Calculated results with some random noise added

Task: estimate the approximate HSE06 result for a complex of magnesium on the aluminum site and a H_i interstitial in rhombohedral LaAlO3 (R-3c).
Answer: fixed-charge binding energy for Mg_Al(-1) + H_i(+1) → Mg_Al–H_i(0) 0.45 eV

Task: estimate the approximate r2SCAN result for vacancy-mediated Sn_Ru (V_Ru partner) in Ru (P63/mmc) (hcp).
Answer: energy barrier for diffusion (excluding formation) (at least along [1 0 0]) 2.62 eV

Task: estimate the approximate r2SCAN result for the Br interstitial [+1] in InGaZnO4 (P2/m) (ordered crystalline).
Answer: energy barrier for diffusion (excluding formation) (along [0 1 0]) 1.2 eV

Task: estimate the approximate HSE06 result for N migration by the interstitial mechanism in InGaAs2 (P-4m2) (ordered zinc-blende, charge 0, unpaired electrons: 1) (remark: In r2SCAN, at the highest saddle, a mostly filled level lies 0.45 eV above the host's conduction edge, so with that method's gap the defect may not hold this charge there).
Answer: migration barrier (within the (0 0 1) plane) 0.5 eV

Q: What does approximate HSE06 give for the nearest-neighbour configuration of the C-on-O substitution and W substituting for In in bixbyite In2O3 (remark: C_O–W_In(+7) has rearranged away from the named sites; the host may rearrange around C_O–W_In(+7); C_O–W_In(+7) may not be converged; the host may rearrange around C_O(+4); a level of C_O–W_In may be missing)?
A: The binding energy for C_O(+4) + W_In(+3) → C_O–W_In(+7) is -3.83 eV.

Q: What does approximate r2SCAN give for Br in interstitial configuration, q = -1 in rutile SnO2 (remark: In r2SCAN a form with the displaced host atom further from the guest, or the host further rearranged, lies up to 0.5 eV below the lowest compact form)?
A: The activation energy for migration (along [0 0 1]) is 0.16 eV.

Task: estimate the approximate HSE06 hybrid DFT result for a complex of a Si antisite on the C site and vanadium at the Si position in 4H-SiC.
Answer: (+3/+2) CTL above the VBM 0.2 eV

Task: estimate the approximate HSE06 result for a complex of beryllium in place of one boron atom and a C_N substitution in BN (F-43m).
Answer: reaction energy gain for Be_B(-1) + C_N(+1) → Be_B–C_N(0) 1.63 eV

Q: What does approximate HSE06 give for a complex of substitutional As on the Si sublattice and P on the Si site in α-quartz SiO2 (remark: the host may rearrange around As_Si–P_Si(0))?
A: The transition level below conduction band (+2/0) is 5.61 eV.

Task: estimate the approximate r2SCAN result for aluminum migration by the interstitial mechanism in SiGe (F-43m) (ordered zinc-blende, charge +1) (remark: At the highest saddle the closed shell isn't the lowest electronic state; If the spin changes on the way, to 2 unpaired electrons, the barrier in r2SCAN could be as low as 1.22 eV).
Answer: long-range migration barrier (in all three dimensions) 1.14 eV

Q: What does approximate HSE06 give for substitutional P on the Si site next to B substituting for Si in hafnon, HfSiO4?
A: The binding energy (positive if they attract) (B_Si(-1) + P_Si(-1) → B_Si–P_Si(-2)) is -0.17 eV.

Task: estimate the approximate HSE06 result for the V_N-H_i pair in wurtzite AlN (P63mc) (remark: the atom fills the vacancy).
Answer: ε(+2/0) measured down from the conduction band edge 2.82 eV

Task: estimate the approximate HSE06 result for a complex of N at an O site and a H_i interstitial in wurtzite ZnO.
Answer: reaction energy gain for N_O(0) + H_i(+1) → N_O–H_i(+1) 0.34 eV

Q: What does approximate HSE06 give for the first-neighbour pair formed by substitutional La on the Hf site and the N-on-O substitution in o-HfO2 (Pca21)?
A: The ε(0/-2) above the valence band maximum is 2.21 eV.

Q: What does approximate HSE06 give for the Li_Ga-Li_i complex in β-Ga2O3?
A: The binding energy (positive if they attract) (between neutral defects) is 4.33 eV.

Q: What does approximate HSE06 give for the first-neighbour pair formed by the V_Al defect and N on the O sublattice in alpha-Al2O3 (remark: N_O–v_Al can rearrange into a lower defect; N_O(+4) may not be converged; v_Al(+3) can rearrange into a lower defect; the host may rearrange around v_Al(+3); v_Al can rearrange into a lower defect)?
A: The binding energy for E_F pinned at the valence band's top is 5.04 eV.